According to ML-RPBE, Cs2SiSe2S (11-2) [C2/m] has a ΔE_O (RPBE) of 1.5 eV.
At the ML-r2SCAN meta-GGA level, the (20-1) surface of CaV2Se6 [C2/m] shows an E_vac − E_VBM of 5.7 eV.
At the ML-r2SCAN meta-GGA level, SrBiAlTaO5N (100) [Imm2] shows a surface energy σ of 1.2 J/m².
At the ML-r2SCAN+rVV10 level, La4Bi2Se [I4/mmm] shows a predicted band gap of 0.0 eV.
At the ML-r2SCAN+rVV10 level, a-Te-As-In-Se (29 at.% As, 20 at.% In and 13 at.% Se, balance Te) (remark: a learned potential made the glass) shows an elastic modulus of 24 GPa.
According to ML-r2SCAN meta-GGA, amorphous Se45Ti35Al20 oxide (remark: a learned potential made the glass) has a formation energy of -2.3 eV per atom.
At the ML-r2SCAN+rVV10 level, HoAgTe2 [P-421m] shows an effective mass of a hole (m*h) of 0.4 m_0.
According to ML-r2SCAN meta-GGA, a-Sr-Te-S-Se (29 at.% Te, 18 at.% S and 18 at.% Se, balance Sr) (remark: a learned potential made the glass) has a static k value of 18.